K2Ba2As2BrNO6 in P1 was studied in ML-r2SCAN, where its ε_∞ equals 2.95.

ZnS2O5 in Pbcn was studied in ML-r2SCAN, where its mean linear CTE at 300 K equals 12.5 10⁻⁶/K.

Within ML-r2SCAN, Sc5MgTe6 (scandium magnesium telluride) in C2/m is found to have a G of 31.7 GPa.

P63/mmc Ru(0001) on P-3m1 CaMg2As2(0001) was studied in ML-r²SCAN+rVV10 with HSE06 band edges (remark: this method failed a lab check), where its n-type Schottky barrier height equals 0.45 eV.

Bi2DyO4Br in P4/mmm was studied in ML-GW (G0W0@r²SCAN) (remark: 4f levels left out), where its predicted band gap E_g equals 2.77 eV.

Sc3MnPd2 in Pmmm was studied in ML-r2SCAN, where its predicted band gap E_g equals 0.00 eV.

GaAs0.8125P0.1875/AlAs0.375Sb0.625 on In0.75Al0.25As(001) was studied in ML-HSE06+SOC (remark: this method failed a lab check), where its valence band offset of GaAs0.8125P0.1875 with respect to AlAs0.375Sb0.625 equals 0.20 eV.

Ti2P4TeSe11 in P1 was studied in ML-HSE06, where its predicted band gap E_g equals 1.61 eV.

Within ML-r²SCAN+rVV10, rhombohedral Sb2Te2Se(0001)/cubic Ba2MgWO6(110) (remark: this method failed a lab check) is found to have a W_sep of 0.35 J/m2.

Within ML-r²SCAN and r²SCAN+rVV10, GaAlS3 (gallium aluminum sulfide) in R3m is found to have an ε_∞ of 5.53.

CuV10IO3F39 in P3m1 was studied in ML-r²SCAN+U (remark: without LO-TO splitting), where its highest phonon wavenumber at q = 0 (without LO–TO splitting) equals 958 cm⁻¹.

A Mg-on-Y substitution in YWN3 (yttrium tungsten nitride) in C2/c (Δμ at the growth limit of lowest defect ΔH_f) was studied in ML-r²SCAN with HSE06 band edges (remark: further charges may be stable), where its defect formation energy at mid-gap equals 2.56 eV.

Bi4AtSe3SI3 in C2/m was studied in ML-r²SCAN+rVV10, where its electron effective mass m* equals 0.28 m0.

Sr4Y2Fe6O15 in I41/acd was studied in ML-r²SCAN+U (remark: without LO-TO splitting), where its highest phonon wavenumber at q = 0 (without LO–TO splitting) equals 682 cm⁻¹.

Within ML-HSE06, InZnSbTe in Pmn21 is found to have a predicted band gap E_g of 1.13 eV.

intermetallic Sc2WOs3 in P-3m1 was studied in ML-r2SCAN, where its ħω_p equals 3.57 eV.

Within ML-r2SCAN, Sr in contact with amorphous HfSiO4 (remark: a learned potential made the glass) is found to have an unrelaxed interfacial separation energy per unit area of 2.68 J/m2.

Within ML-r2SCAN, crystalline AlV on amorphous ZrO2 with 2 O/nm² between them (remark: a learned potential made the glass) is found to have an unrelaxed interfacial separation energy per unit area of 2.97 J/m2.

TaMnFe2OsGe in Cmc21 was studied in ML-r²SCAN+rVV10, where its formation enthalpy equals -0.13 eV per atom.

C10H8Cu3I3W2Cl in P-1 was studied in ML-r²SCAN+rVV10, where its hole effective mass m_p* equals 4.4 m0.

A Fr-on-Ba substitution in MgBaAsF in P4/nmm was studied in ML-r²SCAN with HSE06 band edges (remark: further charges may be stable), where its transition level ε(0/1-) measured from the VBM equals 0.13 eV.

Within ML-r2SCAN, PtCu4Si (platinum copper silicide) in C2/m is found to have a ħω_p of 6.26 eV.

Within ML-r2SCAN, Ce6Al2Te3N24 in C2/c is found to have a predicted band gap E_g of 0.48 eV.

SnTiSrN2O6 in P21/c was studied in ML-r²SCAN+rVV10, where its bulk modulus B equals 54 GPa.

Si–Ti–Mg–O glass (21.2 at.% Si, 8.1 at.% Ti, 6 at.% Mg and 64.7 at.% O) was studied in ML-HSE06 (remark: a learned potential made the glass), where its predicted energy gap including band tails equals 4.45 eV.

Within ML-r2SCAN, intermetallic SmScVNi in P4mm (remark: 4f levels left out) is found to have a predicted band gap E_g of 0.00 eV.

Si on Ga's site in InGa3N4 in Cm was studied in an ML model of the study of a defect (r²SCAN, against HSE06's band edges) (remark: further charges may be stable), where its ΔE_f of the defect at midgap under optimal growth conditions for its formation equals -0.64 eV.

Al2Ti5C2N(10-11) surface in R-3m was studied in ML-RPBE, where its E_ads(H) from RPBE equals -0.93 eV.

Within ML-r2SCAN, RbY4N2S in P-6m2 is found to have a formation enthalpy of -1.42 eV per atom.

Within an ML model of a dielectric-dependent hybrid+SOC, NaSbO3/PbTi0.75Ge0.25O3 on Sr0.5Ca0.5TiO3(001) (remark: this method failed a lab check) is found to have a valence band offset of NaSbO3 with respect to PbTi0.75Ge0.25O3 of -2.12 eV.

Within ML-r2SCAN, intermetallic MnFe5Zn6(132) surface in Cmmm is found to have a WF of 4.65 eV.

Within an ML model of the study of adsorption in HSE06+D4 (starting from r²SCAN's structures), the (100) surface of Ni2AlGe3 in C2221 is found to have a H adsorption energy (HSE06+D4) of -0.19 eV.